Q: What does ML-r²SCAN give for Ba₃PbCl₈ (Pm)?
A: The hole eff. mass is 4 m₀.